# Learned estimates of DFT results for materials that may not exist (not simulated directly)

Calculations on the point defect V<sub>Ag</sub> in InAgS<sub>2</sub> in No. 122 with ML-r2SCAN with HSE06 band edges (remark: further charges may be stable) yield a trap level E<sub>t</sub> − E<sub>v</sub> (0/1−) of 0.07 eV. Calculations on the point defect Ba<sub>Se</sub> in MgSe in No. 186 with ML-DD-RSH-CAM (remark: further charges may be stable) yield a trap level E<sub>t</sub> − E<sub>v</sub> (0/1−) of 4.16 eV. With ML-r2SCAN with HSE06 band edges, we obtain for the point defect Mg<sub>In</sub> in In<sub>3</sub>Al<sub>3</sub>Si<sub>2</sub>P<sub>10</sub> in No. 166 (remark: further charges may be stable) a trap level E<sub>t</sub> − E<sub>v</sub> (0/1−) of 0.06 eV. With ML-r2SCAN+rVV10 with HSE06 band edges, we obtain for the point defect F<sub>O</sub> in C<sub>12</sub>H<sub>12</sub>Br<sub>2</sub>CdN<sub>2</sub>O<sub>2</sub> in No. 2 (remark: further charges may be stable) a trap level E<sub>t</sub> − E<sub>v</sub> (0/1−) of 2.11 eV. With ML-r2SCAN+rVV10 with HSE06 band edges, we obtain for N on Te's site in W3Te2Se4 in P-6m2 (remark: further charges may be stable) a trap level E<sub>t</sub> − E<sub>v</sub> (0/1−) of 0.56 eV. With ML-HSE06 hybrid DFT, we obtain for the point defect Pt<sub>S</sub> in GaHg<sub>2</sub>AgS<sub>4</sub> in No. 82 (remark: further charges may be stable) a trap level E<sub>t</sub> − E<sub>v</sub> (0/1−) of 0.99 eV. Calculations on the point defect Zr<sub>La</sub> in SnCuLa<sub>3</sub>Se<sub>7</sub> in No. 173 with ML-HSE06 hybrid DFT (remark: further charges may be stable) yield a trap level E<sub>t</sub> − E<sub>v</sub> (0/1−) of 1.89 eV. With ML-r2SCAN with HSE06 band edges, we obtain for the point defect K<sub>Ba</sub> in LaBa<sub>2</sub>SbO<sub>6</sub> in No. 148 (remark: further charges may be stable) a trap level E<sub>t</sub> − E<sub>v</sub> (0/1−) of 0.87 eV. With ML-r2SCAN+rVV10 with HSE06 band edges, we obtain for the point defect F<sub>Te</sub> in NbAu<sub>3</sub>Te<sub>4</sub> in No. 215 (remark: further charges may be stable) a trap level E<sub>t</sub> − E<sub>v</sub> (0/1−) of 1.18 eV. Calculations on the point defect H<sub>i</sub> in Nb<sub>4</sub>SnSr<sub>6</sub>O<sub>18</sub> in No. 166 with ML-HSE06 hybrid DFT (remark: further charges may be stable) yield a trap level E<sub>t</sub> − E<sub>v</sub> (0/1−) of 4.32 eV. With ML-HSE06 hybrid DFT, we obtain for the point defect B<sub>C</sub> in SiC in No. 216 (remark: further charges may be stable) a trap level E<sub>t</sub> − E<sub>v</sub> (0/1−) of 0.68 eV. Calculations on Cl on O's site in Pb2(SO4)F2 in C2/c with ML-HSE06 hybrid DFT (remark: further charges may be stable) yield a trap level E<sub>t</sub> − E<sub>v</sub> (0/1−) of 2.49 eV. Calculations on the point defect N<sub>O</sub> in TiMg<sub>2</sub>O<sub>3</sub> in No. 166 with ML-HSE06 hybrid DFT (remark: further charges may be stable) yield a trap level E<sub>t</sub> − E<sub>v</sub> (0/1−) of 0.32 eV. With ML-HSE06 hybrid DFT, we obtain for Li on Sr's site in Sr2DyOsO6 in C2/m (remark: further charges may be stable; 4f levels left out) a trap level E<sub>t</sub> − E<sub>v</sub> (0/1−) of 0.35 eV. With ML-DD-RSH-CAM, we obtain for the point defect Te<sub>H</sub> in C<sub>15</sub>H<sub>10</sub>N<sub>2</sub>O<sub>2</sub>S in No. 9 (remark: further charges may be stable) a trap level E<sub>t</sub> − E<sub>v</sub> (0/1−) of 3.10 eV. Calculations on the point defect Al<sub>Sc</sub> in VScO<sub>4</sub> in No. 88 with ML-r2SCAN with HSE06 band edges (remark: further charges may be stable) yield a trap level E<sub>t</sub> − E<sub>v</sub> (0/1−) of 3.75 eV.